# Neural-network predictions

Ag4Cu3F10 (space group Immm) by ML-r²SCAN+U (remark: without LO-TO splitting) -> highest phonon wavenumber at q = 0 (without LO–TO splitting) 501 cm-1